# Values estimated by a neural network for materials that may not exist (not first-principles results)

Formula & Space group & System & Theory & Remark & Result \\
\hline
AuBa₂Ga₃Pd₄ & P31m, no. 157 & - & ML-r2SCAN+rVV10 & - & heat of formation -0.66 eV atom⁻¹ \\
TiIr/H-terminated diamond(111) stack & - & - & ML-r2SCAN meta-GGA & - & interfacial energy 0.90 J m-2 \\
Y6PuO12 & R-3 & - & ML-r2SCAN+rVV10 & - & heat of formation -3.75 eV atom⁻¹ \\
Bi₄Cs₂O₁₁ & C2/m, no. 12 & - & ML-r2SCAN, without spin-orbit coupling, averaged at 300 K, over all directions & - & average effective mass of holes 9.2 m₀ \\
SiZrBON glass (24.6 at.% Si, 7.5 at.% Zr, 2.1 at.% B, 62.5 at.% O and 3.3 at.% N) & - & - & ML-r2SCAN+rVV10 & a learned potential made the glass & Young modulus 72 GPa \\
C & P63/mmc & dilute Rh solute & ML-r2SCAN+rVV10 & - & enthalpy of solution from the pure element 5.53 eV \\
Hf₂Zr & Cmcm, no. 63 & - & ML-DFT (PBEsol) & - & resistivity ρ at 300 K 36.3 μΩ cm \\
zirconium tantalum oxide glass (Zr₀.₉₄Ta₀.₀₆O₂.₀₃) & - & - & ML-r2SCAN+rVV10 & a learned potential made the glass & Young modulus 138 GPa \\
Sc2AlC & P63/mmc & (0001) surface & ML-RPBE & - & H adsorption energy (RPBE) -1.17 eV \\
Rb₂PtS₂(011) (Immm)/LaPt₂(111) (Fd-3m) junction & - & - & ML-r2SCAN+rVV10 & this method failed a lab check & ideal work of separation (W_sep) 1.26 J m-2 \\
single-layer SnS in contact with VS₂ & - & - & ML-r2SCAN+rVV10 & - & unrelaxed work of separation W_sep 0.40 J m-2 \\
Fe₅Si₃/Ge(001) stack & - & - & ML-r2SCAN with HSE06 band edges & this method failed a lab check & Ec − EF at the interface 0.58 eV \\
elemental chromium & Im-3m, no. 229 & isolated P impurity & ML-r2SCAN meta-GGA & - & enthalpy of solution from the pure element -0.10 eV \\
fcc elemental rhodium & - & isolated S impurity & ML-r2SCAN meta-GGA & - & enthalpy of solution from the pure element 1.07 eV \\
barium orthothiosilicate & P2₁/m, no. 11 & - & ML-HSE06 hybrid DFT & - & clamped-ion dielectric permittivity ε(∞) 4.29 \\
monolayer PdSe2 on Pd(110) & - & - & ML-r2SCAN+rVV10 with HSE06 band edges & this method failed a lab check & Ec − EF at the interface 1.05 eV \\